About these data: all values are estimated by a machine-learned model of the named method and are neither calculated nor measured. Some random noise has been added.

This section concerns an interstitial Ru atom adjacent to the N_S substitutional defect in zinc-blende ZnS (remark: all defects neutral), whose defect-defect binding energy in ML-predicted HSE06 is 3.21 eV.
We consider Os(0001) on CaF2(111) (fluorite structure) with 7.9 H atoms per square nanometre trapped beneath the film (remark: this method failed a lab check: a work of adhesion's change between two substrates), for which the ML-predicted r2SCAN+rVV10 work of separation after relaxation is about 0.3 J/m².
If ML-predicted HSE06 is used for the vacancy-centred In2V cluster in germanium (remark: all defects neutral), the resulting overall binding energy is 2.19 eV.
Note that the ML-predicted HSE06 neutral-pair binding energy (positive when the pair is more stable than its separate neutral parts) for Co on a host lattice site directly beside vanadium occupying one Si site in silicon is about 2.5 eV.
When one P atom in place of a host Al atom as a nearest neighbour of substitutional Mn on the La site in rhombohedral LaAlO3 is treated with ML-predicted HSE06, the pair binding energy (neutral charge states, negative if unbound) is about 1.3 eV.
If ML-predicted HSE06 is used for a vacancy decorated with four Bi on adjacent substitutional sites in Ge after capturing a single vanadium interstitial, the resulting neutral-interstitial binding energy is 0.8 eV.
ML-predicted HSE06 | the vacancy-centred Zn2TeV cluster in Ge (Fd-3m) | vacancy-dopant cluster binding energy (amount by which the neutral cluster lies below all its isolated neutral parts) | 4.42 eV
